# Learned estimates of DFT results for known or invented materials (not simulated directly)

When the Pt3Sn(111)/ZrN(110) interface is calculated with ML-r2SCAN+rVV10 (remark: this method failed a lab check), the work of separation is 3.38 J/m^2.
When the Tl(0001)/TaB(101) interface is calculated with ML-r2SCAN+rVV10 (remark: this method failed a lab check), the work of separation is 1.71 J/m^2.
When the Cu3Au(111)/TiSi-terminated Ti5Si3(0001) interface is calculated with ML-r2SCAN+rVV10 (remark: this method failed a lab check), the work of separation is 2.98 J/m^2.
When the Rh(001)/TaC(001) interface is calculated with ML-r2SCAN+rVV10 (remark: this method failed a lab check), the work of separation is 4.08 J/m^2.
We ran ML-r2SCAN+rVV10 on La(001) on Ga-ended Ti2GaC(0001) (211 MAX structure) (remark: this method failed a lab check) and found that its work of separation is 2.55 J/m^2.
When Co(0001) on TiSi-ended Ti5Si3(10−11) (Mn5Si3 structure) is calculated with ML-r2SCAN+rVV10 (remark: this method failed a lab check), the work of separation is 3.80 J/m^2.
We ran ML-r2SCAN+rVV10 on the Mg(0001)/MgSiN2(100) interface (remark: this method failed a lab check) and found that its work of separation is 1.60 J/m^2.
When NiAl(110) on HfSi2(101) (C49 structure) is calculated with ML-r2SCAN+rVV10 (remark: this method failed a lab check), the work of separation is 2.72 J/m^2.
When In(101) on CdF2(111) (fluorite structure) is calculated with ML-r2SCAN+rVV10 (remark: this method failed a lab check), the work of separation is 0.53 J/m^2.
We ran ML-r2SCAN+rVV10 on the Ca(111)/Sn-terminated CaSnO3(010) interface (remark: this method failed a lab check) and found that its work of separation is 3.34 J/m^2.
We ran ML-r2SCAN+rVV10 on the Cu3Au(111)/AlF3(01−12) interface (remark: this method failed a lab check) and found that its work of separation is 0.38 J/m^2.
We ran ML-r2SCAN+rVV10 on Sr(001) on ZnTiO3(0001) (ilmenite structure) (remark: this method failed a lab check) and found that its work of separation is 2.06 J/m^2.